Estimates, from a fitted model

Columns: ML-estimated fundamental band gap [eV]; ML-estimated mean atomic volume [Å³]; ML-estimated Debye temperature [K]; ML-estimated polycrystalline shear modulus [GPa]
Cs2SnBr4.66Cl1.34 = 3.30, 35, 116, 5.7
CdSe0.7S0.3F0.06 = 1.92, 27, 187, 16
Cs2Te0.99Se0.01I6 = 1.49, 44, 105, 6.2
BiKTe2 = 0.58, 36, 166, 16
CaO12Rb2V4 = 2.87, 17.2, 331, 23
Cs2Sn0.98Ga0.02I5.99 = 1.24, 44, 98.1, 5.0
Ag4Ge2La2S11Zn2 = 2.40, 22, 258, 25
AgAsCd3S6 = 2.08, 23, 210, 17
AgHg2InTe4 = 0.19, 33, 145, 15
AlCa3Sb3 = 0.92, 30, 253, 25
Pb0.61Ba0.39Se = 1.24, 32, 179, 22
AgGaSeS0.94Te0.06 = 2.14, 23, 218, 19
Mo5H12C4Cl2O16 = 3.29, 11.4, 344, 19
Hg3Na2Te4 = 1.19, 31, 120, 10
CuTeH10C3N2 = 2.94, 10.6, 265, 7.9
BaF6Mn = 4.05, 13.7, 292, 23
Yb5Te2H2Cl3O11 = 3.44, 14.4, 297, 35
Mg0.15Zn1.85Te3O8 = 3.75, 14.8, 262, 21
P1.84Na0.16O5 = 7.41, 13.0, 454, 26
BrHg3PS4 = 2.58, 24, 158, 14
Ag2F2O6S2Zr = 3.53, 14.2, 246, 16
GaKTe2 (R-3m) = 1.62, 32, 162, 12
La2HfSe5 = 0.97, 25, 237, 35
ordered KI0.5Cl2.5 = 2.43, 30, 155, 5.7
BiRuS = 0.52, 19.3, 324, 73
Gd2Mn2O7 (Fd-3m) = 1.98, 11.3, 528, 100
GeKLaSe4 = 2.46, 30, 177, 12
Gd2O9Zr3 = 4.95, 13.2, 515, 90
IP10 (P-1) = 1.64, 24, 251, 15
Li0.92Zn0.2Ge1.8Ga0.08N3 = 3.67, 11.3, 623, 90
CdCe0.2La1.8S4 = 2.30, 24, 260, 29
VOsGe = 0.31, 14.4, 330, 80